Estimated by a model fitted to DFT

crystal  symmetry  system  theory  migration barrier [eV]
4H-silicon carbide  P6₃mc, hexagonal  interstitial N (Nᵢ) diffusion, doubly negative  ML-r2SCAN  2.17
rhombohedral yttrium oxyfluoride  R3̄m, rhombohedral  interstitial Hf (Hfᵢ) diffusion, net charge +4  ML-r2SCAN  2.43